Output of a DFT surrogate for materials that may not exist.

* trigonal AsAuS (P3̄m1): ML-r2SCAN+rVV10 −ε_1/ε_2 at 633 nm 0.1
* tetragonal Be₁₂NbV₃Co₁₆ (P4/mmm): ML-DFT (r2SCAN) −ε_1/ε_2 at 633 nm 0.0
* tetragonal Sr₂AuSn₇ (P4mm): ML-DFT (r2SCAN) −ε_1/ε_2 at 633 nm 0.2
* orthorhombic CrZrPtGa (Amm2): ML-DFT (r2SCAN) −ε_1/ε_2 at 633 nm 0.0
* orthorhombic Sr₂RhGa₂ (Immm): ML-DFT (r2SCAN) −ε_1/ε_2 at 633 nm 0.3
* Mg3PdAl3Ge2 (P-62m): ML-DFT (r2SCAN) −ε_1/ε_2 at 633 nm 0.0
* Sn2Ti2Rh (C2/m): ML-DFT (r2SCAN) −ε_1/ε_2 at 633 nm 0.0
* trigonal Ti₂CuIn₈ (P3̄m1): ML-DFT (r2SCAN) −ε_1/ε_2 at 633 nm 0.1